Properties predicted by machine learning for materials that may not exist (not simulated directly)

Hf(0001)/Zr-terminated orthorhombic perovskite-structured CaZrO₃(010) interface
functional: ML-r2SCAN+rVV10
remark: this method failed a lab check
work of separation W_sep: 2.2 J m⁻²

Au(001) on Ta-ended Ta2AlC(0001) (211 MAX structure)
functional: ML-r2SCAN+rVV10
remark: this method failed a lab check
work of separation W_sep: 4.4 J m⁻²